Machine-learning estimates for known or invented materials (not calculations)

We ran ML-DFT-r2SCAN on a dilute Sb solute in Ru (P63/mmc) and found that its E_sol relative to the pure solute element is 1.01 eV.
When a dilute Ag solute in Bi (Fm-3m) is calculated with ML-DFT-r2SCAN, the E_sol relative to the pure solute element is 0.55 eV.